Estimates for ideal, clean interfaces

* R-3 Y6WO12(10-11) on Pnma SrCaSi(001): surrogate r2SCAN+rVV10 work of separation 1.45 J/m²
* Imm2 Cu2GeTe3(101) on Fm-3m Ir(111): surrogate r2SCAN+rVV10 work of separation 2.45 J/m²
* Pnma Pt₂Ge₃(201) with a Fm-3m Pd(110) overlayer: surrogate r2SCAN+rVV10 work of separation 3.86 J/m²
* Pnma SrRuO₃(010) with a P6₃/mcm Zr₅Al₃C(10-10) overlayer: surrogate r2SCAN+rVV10 work of separation 4.34 J/m²